Machine-learning estimates, not calculations

According to surrogate r²SCAN+rVV10, a film of hexagonal Sr(10-11) on tetragonal LaCuOSe(100) (remark: this method failed a lab check: work of separation) has a work of separation of 1.12 J/m².

At the surrogate r²SCAN+rVV10 level, a film of orthorhombic V<sub>6</sub>Si<sub>5</sub>(011) on orthorhombic V<sub>2</sub>MoO<sub>8</sub>(010) (remark: this method failed a lab check: work of separation) shows a work of separation of 2.68 J/m².

According to surrogate r²SCAN+rVV10, a film of orthorhombic SrRuO<sub>3</sub>(010) on L12 NbRh<sub>3</sub>(100) has a work of separation of 4.36 J/m².

According to surrogate r²SCAN+rVV10, Fm-3m Co2FeAl(111) on P63/mmc Sm(0001) has a work of separation of 3.65 J/m².

According to surrogate r²SCAN+rVV10, a film of orthorhombic SrHfO<sub>3</sub>(101) on cubic CdS(100) has a work of separation of 1.13 J/m².

According to surrogate r²SCAN+rVV10, a film of cubic Yb(111) on monoclinic Sc<sub>2</sub>Si<sub>2</sub>O<sub>7</sub>(110) (remark: this method failed a lab check: work of separation) has a work of separation of 1.1 J/m².

At the surrogate r²SCAN+rVV10 level, a film of rock-salt NdTe(100) on rhombohedral CaUO<sub>4</sub>(01-12) (remark: this method failed a lab check: work of separation) shows a work of separation of 1.34 J/m².

According to surrogate r²SCAN+rVV10, C2/c Cu6Sn5(100) on Fm-3m Al(110) has a work of separation of 1.62 J/m².

At the surrogate r²SCAN+rVV10 level, R-3c Ga2O3(10-11) on Fm-3m LaP(100) shows a work of separation of 1.4 J/m².

According to surrogate r²SCAN+rVV10, I41/a ZrGeO4(112) on P-6m2 InSe(0001) has a work of separation of 0.3 J/m².

At the surrogate r²SCAN+rVV10 level, R-3m KTbS2(10-14) on Pnma LaScO3(001) shows a work of separation of 0.86 J/m².

At the surrogate r²SCAN+rVV10 level, a film of fcc Cu(100) on tetragonal Ba<sub>3</sub>SiO<sub>5</sub>(110) (remark: this method failed a lab check: work of separation) shows a work of separation of 1.07 J/m².

At the surrogate r²SCAN+rVV10 level, P6/mmm HfB2(10-11) on P42/mnm MgF2(110) (remark: this method failed a lab check: work of separation) shows a work of separation of 0.65 J/m².

According to surrogate r²SCAN+rVV10, a film of B2 HoMg(100) on hexagonal Nb<sub>2</sub>AlC(0001) has a work of separation of 3.24 J/m².

At the surrogate r²SCAN+rVV10 level, a film of TiSi<sub>2</sub>(021) [Cmcm] on L12 CuAu<sub>3</sub>(110) shows a work of separation of 2.62 J/m².

According to surrogate r²SCAN+rVV10, a film of bcc Cr(110) on orthorhombic Sr<sub>2</sub>PdO<sub>3</sub>(001) (remark: this method failed a lab check: work of separation) has a work of separation of 1.87 J/m².

According to surrogate r²SCAN+rVV10, a film of ε-Cu<sub>15</sub>Si<sub>4</sub>(100) on trigonal CaIr<sub>2</sub>P<sub>2</sub>(10-10) (remark: this method failed a lab check: work of separation) has a work of separation of 2.08 J/m².

At the surrogate r²SCAN+rVV10 level, a film of D03 Fe<sub>3</sub>Si(110) on tetragonal LaOF(001) (remark: this method failed a lab check: work of separation) shows a work of separation of 1.06 J/m².

According to surrogate r²SCAN+rVV10, a film of rhombohedral RbErS<sub>2</sub>(10-14) on tetragonal AgInSe<sub>2</sub>(110) has a work of separation of 0.5 J/m².

According to surrogate r²SCAN+rVV10, a film of hexagonal V<sub>2</sub>AlC(0001) on rock-salt ErAs(100) has a work of separation of 2.76 J/m².

According to surrogate r²SCAN+rVV10, a film of orthorhombic Fe<sub>3</sub>Al<sub>2</sub>Si<sub>4</sub>(021) on orthorhombic ZrGe<sub>2</sub>(010) has a work of separation of 3.13 J/m².

According to surrogate r²SCAN+rVV10, a film of bcc W(110) on tetragonal PrOCl(001) (remark: this method failed a lab check: work of separation) has a work of separation of 0.61 J/m².

At the surrogate r²SCAN+rVV10 level, a film of hexagonal BaAg<sub>5</sub>(11-21) on monoclinic MgWO<sub>4</sub>(010) (remark: this method failed a lab check: work of separation) shows a work of separation of 0.61 J/m².

According to surrogate r²SCAN+rVV10, a film of α-Pa(110) on cubic Cs<sub>2</sub>GeF<sub>6</sub>(111) (remark: this method failed a lab check: work of separation) has a work of separation of 1.23 J/m².

At the surrogate r²SCAN+rVV10 level, Cmce Ga(111) on Fm-3m RbI(110) (remark: this method failed a lab check: work of separation) shows a work of separation of 0.37 J/m².

According to surrogate r²SCAN+rVV10, a film of tetragonal Ta<sub>3</sub>B<sub>2</sub>(111) on β′-TaRu(110) has a work of separation of 5.11 J/m².

According to surrogate r²SCAN+rVV10, a film of cubic SrHg(100) on antiperovskite K<sub>3</sub>OI(100) (remark: this method failed a lab check: work of separation) has a work of separation of 0.73 J/m².

According to surrogate r²SCAN+rVV10, a film of body-centered tetragonal In(110) on tetragonal ZnF<sub>2</sub>(101) (remark: this method failed a lab check: work of separation) has a work of separation of 0.49 J/m².

According to surrogate r²SCAN+rVV10, a film of trigonal HfTe<sub>2</sub>(0001) on cubic Mo<sub>3</sub>Ga(110) has a work of separation of 1.86 J/m².

According to surrogate r²SCAN+rVV10, a film of rhombohedral Sb<sub>2</sub>TeSe<sub>2</sub>(0001) on rock-salt MgO(100) has a work of separation of 0.32 J/m².

According to surrogate r²SCAN+rVV10, a film of orthorhombic ZrPtGe(001) on monoclinic BiSe<sub>2</sub>(10-1) (remark: this method failed a lab check: work of separation) has a work of separation of 2.18 J/m².

According to surrogate r²SCAN+rVV10, a film of hexagonal Ru<sub>7</sub>B<sub>3</sub>(10-10) on rhombohedral KLaO<sub>2</sub>(0001) (remark: this method failed a lab check: work of separation) has a work of separation of 0.68 J/m².